| Formula | Symmetry | Functional | Density of states at the Fermi level [per eV per atom] |
|---|---|---|---|
| YBiSb4O4 | I4/mmm | ML-r²SCAN | 0.165 |
| Sc8Fe4HPt2 | C2/m | ML-r²SCAN | 0.689 |
| La4Zn8In2Ni3Pt3 | C2/m, monoclinic | ML-r²SCAN | 0.529 |
| WAu5Pd4 | P4/mmm | ML-r²SCAN | 0.497 |
| YHfZn17 | R3m, rhombohedral | ML-r²SCAN | 0.192 |
| Sc3As2S | Immm, orthorhombic | ML-r²SCAN | 0.284 |
| LuZr3Cd3Ni3P2 | I-4m2, tetragonal | ML-r²SCAN | 0.464 |
| La2ScRh4Sb3 | P-4m2, tetragonal | ML-r²SCAN | 0.634 |
| Ba2Ca2Ga4CuPd | P4/m | ML-r²SCAN | 0.490 |
| Ti4Nb2C3Sb3 | C2/c, monoclinic | ML-r²SCAN | 0.520 |
| Mn3SiNi3Pd | P4mm, tetragonal | ML-r²SCAN | 0.408 |
| Zr8BiS3 | R-3m, rhombohedral | ML-r²SCAN+rVV10 | 0.526 |
| Ti6MnIr5 | Cmmm, orthorhombic | ML-r²SCAN | 0.77 |
| Y5ZnSb2 | Pnma, orthorhombic | ML-r²SCAN+rVV10 | 0.558 |
| Ca2Pd4CuGa3 | P-4m2, tetragonal | ML-r²SCAN | 0.399 |
| ScCrPt6 | P4/mmm | ML-r²SCAN | 1.05 |
| Rb2Pd2BiTe4 | C2/m, monoclinic | ML-r²SCAN+rVV10 | 0.321 |
| NiPd6O2 | P1, triclinic | ML-r²SCAN | 0.430 |
| Sc4AsSe2 | C2/m, monoclinic | ML-r²SCAN | 0.519 |
| Zr5InGe3 | P63/mcm, hexagonal | ML-r²SCAN | 0.596 |
| AlBi3Ir2PtO13 | C2/m, monoclinic | ML-r²SCAN | 0.238 |
| La4PtAgAu2 | R-3m, rhombohedral | ML-r²SCAN | 0.82 |
| Ru2CoPt4Ag | P4mm, tetragonal | ML-r²SCAN | 0.87 |
| CaCoNiGa2 | I-4m2 | ML-r²SCAN | 0.451 |